formula & theory & remark & Schottky barrier to the conduction band [eV] \\
\hline
P-3m1 SiTe2(0001) on Fm-3m ZrO2(111) & ML-r2SCAN+rVV10 with HSE06 band edges & this method failed a lab check & 2.3 \\
hexagonal Co(10-11) deposited on cubic BP(100) & ML-r2SCAN+rVV10 with HSE06 band edges & this method failed a lab check & 1.2 \\
Fm-3m Ni(100) on I-42m Cu2CdGeTe4(001) & ML-r2SCAN+rVV10 with HSE06 band edges & this method failed a lab check & 0.3 \\
Fm-3m HoTe(100) on P4/nmm ThOSe(001) & ML-r2SCAN+rVV10 with HSE06 band edges & this method failed a lab check; 4f levels left out & -0.4 \\
L12 VIr$_3$(100) deposited on perovskite KTaO$_3$(100) & ML-r2SCAN+rVV10 with HSE06 band edges & this method failed a lab check & -0.2 \\
hexagonal LaCu$_2$(10-11) deposited on tetragonal BaTiO$_3$(100) & ML-r2SCAN+rVV10 with HSE06 band edges & this method failed a lab check & 0.0 \\
hexagonal La(0001) deposited on tetragonal ScVO$_4$(100) & ML-r2SCAN+rVV10 with HSE06 band edges & this method failed a lab check & 0.3 \\
P6422 TaSi2(0001) on P63/mmc WS2(0001) & ML-r2SCAN+rVV10 with HSE06 band edges & this method failed a lab check & 0.5 \\
hexagonal Mo$_2$GaC(0001) deposited on monoclinic Ba$_2$Bi$_2$O$_5$(100) & ML-r2SCAN+rVV10 with HSE06 band edges & this method failed a lab check & 0.9 \\
Fm-3m Ag(110) on Fd-3m ZnGa2O4(110) & ML-r2SCAN+rVV10 with HSE06 band edges & this method failed a lab check & 0.8 \\
Fm-3m La(111) on Pm-3m LaAlO3(110) & ML-r2SCAN+rVV10 with HSE06 band edges & this method failed a lab check & 0.5 \\
hexagonal Sc$_5$Si$_3$(10-10) deposited on rhombohedral Al$_2$O$_3$(0001) & ML-r2SCAN+rVV10 with HSE06 band edges & this method failed a lab check & 3.0 \\
Pnma NiSi(001) on P-31m InSiTe3(0001) & ML-r2SCAN+rVV10 with HSE06 band edges & this method failed a lab check & 0.0 \\
monoclinic TaSb$_2$(001) deposited on cubic CdSe(100) & ML-r2SCAN+rVV10 with HSE06 band edges & this method failed a lab check & 0.1 \\
trigonal Ti$_6$O(0001) deposited on antifluorite Li$_2$O(111) & ML-r2SCAN+rVV10 with HSE06 band edges & this method failed a lab check & 2.6 \\
hexagonal LaZn$_5$(10-10) deposited on monoclinic ZrO$_2$(11-1) & ML-r2SCAN+rVV10 with HSE06 band edges & this method failed a lab check & 0.8 \\
orthorhombic Ta$_5$B$_6$(010) deposited on Ruddlesden-Popper Ba$_2$ZrS$_4$(001) & ML-r2SCAN+rVV10 with HSE06 band edges & this method failed a lab check & -0.9 \\
AlB2-type YSi$_2$(10-11) deposited on trigonal BaMg$_2$As$_2$(0001) & ML-r2SCAN+rVV10 with HSE06 band edges & this method failed a lab check & 0.7 \\
Pmmn Ag3Sn(100) on Fm-3m RbH(100) & ML-r2SCAN+rVV10 with HSE06 band edges & this method failed a lab check & 1.5 \\
orthorhombic TiSi(210) deposited on cubic GaP(110) & ML-r2SCAN+rVV10 with HSE06 band edges & this method failed a lab check & 1.1 \\
Fm-3m LaSe(100) on Fm-3m Li2Se(111) & ML-r2SCAN+rVV10 with HSE06 band edges & this method failed a lab check & 0.6 \\
P21/c MoO2(010) on P63/mmc MoSe2(0001), fit 2 & ML-r2SCAN+rVV10 with HSE06 band edges & this method failed a lab check & 1.3 \\
bcc K(100) deposited on tetragonal GeO$_2$(100) & ML-r2SCAN+rVV10 with HSE06 band edges & this method failed a lab check & -0.3 \\
hexagonal Ru(10-11) deposited on orthorhombic AlTaO$_4$(010) & ML-r2SCAN+rVV10 with HSE06 band edges & this method failed a lab check & 1.3 \\
CsCl-type ThTe(110) deposited on orthorhombic PdS$_2$(001) & ML-r2SCAN+rVV10 with HSE06 band edges & this method failed a lab check & 0.3 \\
trigonal Ti$_3$O(0001) deposited on cubic K$_2$Se(111) & ML-r2SCAN+rVV10 with HSE06 band edges & this method failed a lab check & -0.2 \\
Pm-3m LiTl(100) on Pnma CaSnO3(001) & ML-r2SCAN+rVV10 with HSE06 band edges & this method failed a lab check & 0.3 \\
fcc Ni(111) deposited on cubic TiNiSn(110) & ML-r2SCAN+rVV10 with HSE06 band edges & this method failed a lab check & 0.1 \\
cubic Laves phase ZrW$_2$(100) deposited on rhombohedral Ge$_4$As$_2$Te$_7$(0001) & ML-r2SCAN+rVV10 with HSE06 band edges & this method failed a lab check & 0.1 \\
tetragonal HfSiS(001) deposited on cubic Mg$_2$Ge(111) & ML-r2SCAN+rVV10 with HSE06 band edges & this method failed a lab check & 0.6 \\
cubic YMg(100) deposited on rhombohedral GaF$_3$(0001) & ML-r2SCAN+rVV10 with HSE06 band edges & this method failed a lab check & 0.4 \\
orthorhombic ScGe$_2$(010) deposited on hexagonal AlN(11-20) & ML-r2SCAN+rVV10 with HSE06 band edges & this method failed a lab check & 2.4 \\